- crystalline VZrC2/amorphous HfSiO4 gate stack: ML-r²SCAN (remark: a learned potential made the glass; this method failed a lab check) effective work function 4.48 eV
- Pt3Mg/amorphous HfSiO4 gate stack, with 2 O/nm² at the interface: ML-r²SCAN (remark: a learned potential made the glass; this method failed a lab check) effective work function 5.14 eV
- CrY/amorphous HfSiO4 gate stack: ML-r²SCAN (remark: a learned potential made the glass; this method failed a lab check) effective work function 3.70 eV
- crystalline TcW/amorphous Al2O3 gate stack, with 4.5 O/nm² at the interface: ML-r²SCAN (remark: a learned potential made the glass; this method failed a lab check) effective work function 4.74 eV
- RuW/amorphous HfO2 gate stack: ML-r²SCAN (remark: a learned potential made the glass; this method failed a lab check) effective work function 4.10 eV
- V3Al/amorphous Al2O3 gate stack: ML-r²SCAN (remark: a learned potential made the glass; this method failed a lab check) effective work function 3.83 eV
- crystalline ZnPd on amorphous HfO2 with 7 O/nm² between them: ML-r²SCAN (remark: a learned potential made the glass; this method failed a lab check) effective work function 5.47 eV
- Ir3Fe/amorphous ZrO2 gate stack: ML-r²SCAN (remark: a learned potential made the glass; this method failed a lab check) effective work function 4.74 eV
- W3Zr/amorphous ZrO2 gate stack, with 7 O/nm² at the interface: ML-r²SCAN (remark: a learned potential made the glass; this method failed a lab check) effective work function 3.94 eV
- Ir3Mn/amorphous SiO2 gate stack: ML-r²SCAN (remark: a learned potential made the glass; this method failed a lab check) effective work function 4.78 eV
- largely disordered Cd3Ba on amorphous Al2O3 with 4.5 O/nm² between them: ML-r²SCAN (remark: a learned potential made the glass; this method failed a lab check) effective work function 3.90 eV
- Fe3Si on amorphous HfO2 with 4.5 O/nm² between them: ML-r²SCAN (remark: a learned potential made the glass; this method failed a lab check) effective work function 4.66 eV
- crystalline HfW/amorphous Al2O3 gate stack: ML-r²SCAN (remark: a learned potential made the glass; this method failed a lab check) effective work function 3.83 eV
- Ca3Os/amorphous SiO2 gate stack: ML-r²SCAN (remark: a learned potential made the glass; this method failed a lab check) effective work function 2.96 eV
- Cu3Pd on amorphous HfO2: ML-r²SCAN (remark: a learned potential made the glass; this method failed a lab check) effective work function 4.30 eV
- NiPt/amorphous ZrO2 gate stack, with 2 O/nm² at the interface: ML-r²SCAN (remark: a learned potential made the glass; this method failed a lab check) effective work function 5.10 eV
- NiTi/amorphous HfO2 gate stack, with 2 O/nm² at the interface: ML-r²SCAN (remark: a learned potential made the glass; this method failed a lab check) effective work function 3.78 eV
- Sn3Cr/amorphous Al2O3 gate stack, with 7 O/nm² at the interface: ML-r²SCAN (remark: a learned potential made the glass; this method failed a lab check) effective work function 4.94 eV
- BaOs/amorphous HfSiO4 gate stack, with 7 O/nm² at the interface: ML-r²SCAN (remark: a learned potential made the glass; this method failed a lab check) effective work function 3.63 eV
- AuMn/amorphous HfSiO4 gate stack: ML-r²SCAN (remark: a learned potential made the glass; this method failed a lab check) effective work function 4.74 eV
- crystalline MoVAu2/amorphous Al2O3 gate stack: ML-r²SCAN (remark: a learned potential made the glass; this method failed a lab check) effective work function 4.52 eV
- crystalline Ir3Sc/amorphous ZrO2 gate stack: ML-r²SCAN (remark: a learned potential made the glass; this method failed a lab check) effective work function 4.30 eV
- crystalline MoZrN2/amorphous ZrO2 gate stack: ML-r²SCAN (remark: a learned potential made the glass; this method failed a lab check) effective work function 3.61 eV
- AuSi3/amorphous HfO2 gate stack: ML-r²SCAN (remark: a learned potential made the glass; this method failed a lab check) effective work function 3.76 eV
- Hf3Zr/amorphous Al2O3 gate stack, with 4.5 O/nm² at the interface: ML-r²SCAN (remark: a learned potential made the glass; this method failed a lab check) effective work function 3.62 eV
- HfSr/amorphous Al2O3 gate stack: ML-r²SCAN (remark: a learned potential made the glass; this method failed a lab check) effective work function 3.27 eV
- crystalline HfWC2 on amorphous ZrO2: ML-r²SCAN (remark: a learned potential made the glass; this method failed a lab check) effective work function 3.90 eV
- crystalline Mo3TiN4/amorphous HfSiO4 gate stack: ML-r²SCAN (remark: a learned potential made the glass; this method failed a lab check) effective work function 4.09 eV
- Os3Pt/amorphous ZrO2 gate stack, with 2 O/nm² at the interface: ML-r²SCAN (remark: a learned potential made the glass; this method failed a lab check) effective work function 4.85 eV
- BeGa/amorphous Al2O3 gate stack: ML-r²SCAN (remark: a learned potential made the glass; this method failed a lab check) effective work function 3.77 eV
- In3Ag/amorphous Al2O3 gate stack: ML-r²SCAN (remark: a learned potential made the glass; this method failed a lab check) effective work function 3.92 eV
- crystalline Zr3MoC4/amorphous HfO2 gate stack, with 7 O/nm² at the interface: ML-r²SCAN (remark: a learned potential made the glass; this method failed a lab check) effective work function 3.89 eV